Predictions of a model fitted to DFT for possibly hypothetical materials.

an ML model of a dielectric-dependent hybrid+SOC run on β-Al0.75Ga1.25O3/β-Al0.25In0.25Ga1.5O3 interface grown on β-AlIn0.25Ga0.75O3(−201) (remark: this method failed a lab check) finished: CBO (second layer relative to the first layer) = -0.47 eV
an ML model of a dielectric-dependent hybrid+SOC run on AgNbO3/CaZrO3 interface grown on SrTiO3(001) (remark: this method failed a lab check) finished: CBO (second layer relative to the first layer) = 2.77 eV
an ML model of a dielectric-dependent hybrid+SOC run on LaAl0.25In0.75O3/SrHfO3 interface grown on K0.5Ag0.5Ta0.25Nb0.75O3(001) (remark: this method failed a lab check) finished: CBO (second layer relative to the first layer) = 0.28 eV
an ML model of a dielectric-dependent hybrid+SOC run on SrSnO3/CaTiO3 interface grown on CaSnO3(001) (remark: this method failed a lab check) finished: CBO (second layer relative to the first layer) = -0.01 eV
an ML model of a dielectric-dependent hybrid+SOC run on NaSbO3/KTaO3 interface grown on AgTaO3(001) (remark: this method failed a lab check) finished: CBO (second layer relative to the first layer) = 1.11 eV
an ML model of a dielectric-dependent hybrid+SOC run on β-Al1.25In0.5Ga0.25O3/β-Al1.5Ga0.5O3 interface grown on β-Ga2O3(001) (remark: this method failed a lab check) finished: CBO (second layer relative to the first layer) = 0.80 eV
an ML model of a dielectric-dependent hybrid+SOC run on β-Al1.25In0.25Ga0.5O3/β-Al0.25Ga1.75O3 interface grown on β-AlGaO3(010) (remark: this method failed a lab check) finished: CBO (second layer relative to the first layer) = -0.48 eV
an ML model of a dielectric-dependent hybrid+SOC run on β-LuGaO3/β-Al1.25In0.25Ga0.5O3 interface grown on β-AlIn0.25Ga0.75O3(−201) (remark: this method failed a lab check) finished: CBO (second layer relative to the first layer) = -0.14 eV
an ML model of a dielectric-dependent hybrid+SOC run on BaTiO3/LaScO3 interface grown on GdScO3(001) (remark: this method failed a lab check) finished: CBO (second layer relative to the first layer) = 2.79 eV
an ML model of a dielectric-dependent hybrid+SOC run on PbHf0.25Sn0.75O3/BaZrO3 interface grown on BiScO3(001) (remark: this method failed a lab check) finished: CBO (second layer relative to the first layer) = 0.89 eV
an ML model of a dielectric-dependent hybrid+SOC run on β-In0.5Ga1.5O3/β-Ga2O3 on β-AlIn0.5Ga0.5O3(−201) (remark: this method failed a lab check) finished: CBO (second layer relative to the first layer) = 0.06 eV
an ML model of a dielectric-dependent hybrid+SOC run on β-Al0.75In0.25GaO3/β-Al0.75Ga1.25O3 interface grown on β-Al0.5Ga1.5O3(001) (remark: this method failed a lab check) finished: CBO (second layer relative to the first layer) = 0.24 eV
an ML model of a dielectric-dependent hybrid+SOC run on BaZr0.5Sn0.5O3/BaSnO3 interface grown on BaZrO3(001) (remark: this method failed a lab check) finished: CBO (second layer relative to the first layer) = -3.66 eV
an ML model of a dielectric-dependent hybrid+SOC run on PbSn0.75Ti0.25O3/KTa0.5Nb0.5O3 interface grown on CaHfO3(001) (remark: this method failed a lab check) finished: CBO (second layer relative to the first layer) = -0.73 eV
an ML model of a dielectric-dependent hybrid+SOC run on Y0.5Bi0.5LuO3/LaYO3 interface grown on SrZrO3(001) (remark: this method failed a lab check) finished: CBO (second layer relative to the first layer) = 1.86 eV
an ML model of a dielectric-dependent hybrid+SOC run on β-Al0.5In0.25Ga1.25O3/β-Al0.75Ga1.25O3 interface grown on β-AlIn0.25Ga0.75O3(010) (remark: this method failed a lab check) finished: CBO (second layer relative to the first layer) = 0.58 eV
an ML model of a dielectric-dependent hybrid+SOC run on SrSnO3/KTaO3 on KNbO3(001) (remark: this method failed a lab check) finished: CBO (second layer relative to the first layer) = -0.30 eV
an ML model of a dielectric-dependent hybrid+SOC run on β-Al0.25In0.25Ga1.5O3/β-In0.25Ga1.75O3 interface grown on β-Al0.25Ga1.75O3(001) (remark: this method failed a lab check) finished: CBO (second layer relative to the first layer) = -0.17 eV
an ML model of a dielectric-dependent hybrid+SOC run on Sr0.5Ca0.5Hf0.5Sn0.5O3/PbHf0.25Ge0.75O3 interface grown on LaScO3(001) (remark: this method failed a lab check) finished: CBO (second layer relative to the first layer) = -2.33 eV
an ML model of a dielectric-dependent hybrid+SOC run on AgTaO3/LaAl0.75Y0.25O3 interface grown on LaAl0.75Sc0.25O3(001) (remark: this method failed a lab check) finished: CBO (second layer relative to the first layer) = 2.39 eV
an ML model of a dielectric-dependent hybrid+SOC run on β-Al0.25In0.25Ga1.5O3/β-Al0.5In0.5GaO3 on β-Ga2O3(−201) (remark: this method failed a lab check) finished: CBO (second layer relative to the first layer) = -0.01 eV
an ML model of a dielectric-dependent hybrid+SOC run on AgSbO3/BiLuO3 interface grown on PrScO3(001) (remark: this method failed a lab check) finished: CBO (second layer relative to the first layer) = 2.94 eV
an ML model of a dielectric-dependent hybrid+SOC run on SrZr0.25Sn0.75O3/SrSnO3 on KNbO3(001) (remark: this method failed a lab check) finished: CBO (second layer relative to the first layer) = -1.10 eV
an ML model of a dielectric-dependent hybrid+SOC run on β-Al0.75In0.25GaO3/β-Al1.25Ga0.75O3 interface grown on β-Ga2O3(001) (remark: this method failed a lab check) finished: CBO (second layer relative to the first layer) = 0.65 eV